Learned estimates of DFT results for known or invented materials (not simulated directly).

Calculations on interstitial Se in GaNbO4 [P2/c] with an ML model of the study of a defect (r2SCAN, against HSE06's band edges) (remark: further charges may be stable) yield an energy of formation of the defect with the Fermi energy at the gap centre, in the growth limit that favours it of 4.10 eV.
With ML-r2SCAN+rVV10, we obtain for Sr2GeRuSi2 [P-4m2] a B_0 of 50.1 GPa.
With ML-r2SCANh, we obtain for Cd4Sb2O9 [P2_12_12_1] a high-frequency dielectric constant of 4.10.
With ML-HSE06 + SOC, we obtain for the In0.625Ga0.375As0.8125P0.1875/InGaAs (25% In) heterojunction on GaAs(001) (remark: this method failed a lab check) a VBO (In0.625Ga0.375As0.8125P0.1875 relative to In0.25Ga0.75As) of 0.02 eV.
With ML-r2SCAN with HSE06 band edges, we obtain for RhPb on top of β-Ga2O3(-201) (remark: this method failed a lab check) an n-type SBH of 0.70 eV.
Calculations on Ir5Y2In [P-6m2] with ML-r2SCAN yield an enthalpy of formation of -0.61 eV atom⁻¹.
With ML-r2SCAN, we obtain for the C–Sb exchange defect in Sc7C3Sb3 [P6_3mc] (charge: 0) a formation energy of a pair of neighbouring anti-site defects of 3.49 eV.
With ML-r2SCAN, we obtain for PdBi2 on top of 3C-SiC(001) a specific interface energy γ_i of 1.47 J/m^2.
Calculations on hexagonal NbN(10-11)/cubic NiSi2(111) with ML-r2SCAN+rVV10 (remark: this method failed a lab check) yield a work of separation W_sep of 3.33 J/m^2.
With ML-r2SCAN, we obtain for Hf4FeNi3 [Pmmm] a shear elastic modulus of 53 GPa.
Calculations on GaAl2As3 [Cc] with ML-r2SCANh yield a high-frequency dielectric constant of 8.8.
Calculations on CaAu2B [P-6m2] with ML-r2SCAN+rVV10 yield a shear elastic modulus of 31.9 GPa.